formula & method & remark & work of separation W$_{sep}$ without relaxation [J/m2] \\
\hline
crystalline Zr$_3$Tc/a-Al$_2$O$_3$ interface, interfacial oxygen 7 nm⁻² & ML-r2SCAN & a learned potential made the glass & 2.7 \\
AuMn/a-Al$_2$O$_3$ interface & ML-r2SCAN & a learned potential made the glass & 0.7 \\
Ru$_3$Cr/a-ZrO$_2$ interface & ML-r2SCAN & a learned potential made the glass & 2.3 \\
crystalline NiW on amorphous HfO2 with 4.5 O/nm² between them & ML-r2SCAN & a learned potential made the glass & 3.0 \\
crystalline W$_3$Zr/a-HfO$_2$ interface & ML-r2SCAN & a learned potential made the glass & 3.5 \\
Y3Ba on amorphous Al2O3 with 7 O/nm² between them & ML-r2SCAN & a learned potential made the glass & 2.7 \\
Sr$_3$Nb/a-HfO$_2$ interface, interfacial oxygen 7 nm⁻² & ML-r2SCAN & a learned potential made the glass & 2.9 \\
Pt$_3$Ag/a-HfO$_2$ interface & ML-r2SCAN & a learned potential made the glass & 1.3 \\